Machine-learning estimates, not calculations

surrogate r²SCAN+rVV10 gives hexagonal Ti5Si3(10-11) covered by tetragonal Sn(101) a W_sep of 2.6 J m-2.
surrogate r²SCAN+rVV10 predicts that P42/n Hf3Ge(110) on Ibam Ti6Ge5(010) has a W_sep of 4 J m-2.
surrogate r²SCAN+rVV10 predicts that tetragonal K2PdCl4(100) covered by hexagonal Ti2AlN(0001) (remark: this method failed a lab check: work of separation) has a W_sep of 2.5 J m-2.
surrogate r²SCAN+rVV10 gives cubic Sc3InN(110) covered by cubic Co(110) a W_sep of 3.3 J m-2.
surrogate r²SCAN+rVV10 gives tetragonal K2MgH4(001) covered by orthorhombic YCuS2(100) a W_sep of 0.3 J m-2.
surrogate r²SCAN+rVV10 predicts that the N-terminated MoN(11−20)/Ni(111) interface (remark: this method has passed no lab check, and failed one on pairs that react) has a W_sep of 2.4 J m-2.
surrogate r²SCAN+rVV10 gives P63/mcm Y5Ge3(0001) on R-3m Bi2Te2S(0001) (remark: this method failed a lab check: work of separation) a W_sep of 1.9 J m-2.
surrogate r²SCAN+rVV10 predicts that I4/mmm NbGa3(001) on Pnnm Zr2Se(100) has a W_sep of 2.3 J m-2.